Machine-learning estimates, not calculations

ML-predicted r2SCAN+rVV10 run on Fd-3m MgRh2O4(110) on Fm-3m SnF3(110) finished: work of separation = 2.49 J/m²
ML-predicted r2SCAN+rVV10 run on PrAlO3(10-14)/GeSe(001) stack finished: work of separation = 0.51 J/m²
ML-predicted r2SCAN+rVV10 run on Ag2BaGeS4(110)/As2Te3(100) stack finished: work of separation = 0.45 J/m²
ML-predicted r2SCAN+rVV10 run on Au(001) bonded to B-ended Mo2B(001) (remark: this method has passed no lab check, and failed one on pairs that react) finished: work of separation = 2.94 J/m²